README: all listed values are machine-learned estimates of what the stated method would give and should not be cited as calculations or measurements. Some random noise has been added.

The entry for interstitial Pt next to interstitial Zn in C (Fd-3m) records the ML-HSE association energy for neutral defects (positive if bound) as 3.7 eV.
In the ML-r²SCAN description of the interface between Fe(110) and B-terminated TiB2(0001) containing C at 4.7 atoms per nm² (remark: not checked against measurements), the interfacial work of separation (both surfaces relaxed, impurity retained by the one that binds it more strongly) is 4.3 J m⁻².
For the binding energy (positive if they attract) (between neutral defects) of Cd on Si's site next to Cu on Si's site in diamond cubic Si (Fd-3m), ML-HSE yields 1.4 eV.
Checked the ML-HSE pair binding energy (neutral pair from neutral constituents, > 0 is attractive) for interstitial Na next to interstitial Ni in diamond cubic Si (Fd-3m) and got 1.1 eV.
Going by ML-r²SCAN, the minimum segregation energy (interface minus semiconductor interior, at the most favourable site) for a single Mn interstitial at the interface of a-Y2O3 on Si(001) (remark: an idealized interface; a learned potential made the glass) should be 0.0 eV.
Estimated pairing energy (neutral defects, isolated defects minus complex) for Mg(Ge)–Na(i) in diamond-cubic germanium (ML-HSE): 1.7 eV.
Entry for Ta(110) on TiO2-terminated SrTiO3(001) with 2.0e14 atoms/cm² of Cl where the two meet (remark: not checked against measurements): ML-r²SCAN relaxed film-substrate work of separation = 0.75 J m⁻².
The entry for the Va_{Si}–Ru_{i} complex in elemental silicon-I records the ML-HSE pairing energy (energy cost of separating the pair) for neutral defects as 3.7 eV.
What does ML-r²SCAN give for the segregation energy (negative when the best interface site is more stable than a site inside the semiconductor) of Se at a site normally held by Si at the interface that Si(111) forms with HfIr3 (relaxed from COD 1522740) (remark: an idealized interface)? -2.2 eV.
This section concerns the oxygen-niobium pair (O_{Ge}–Nb_{i}) in zinc blende Si0.5Ge0.5 (atomically ordered alloy), whose binding energy of the complex (positive means attraction) for neutral pair from neutral constituents in ML-HSE is about 2.0 eV.
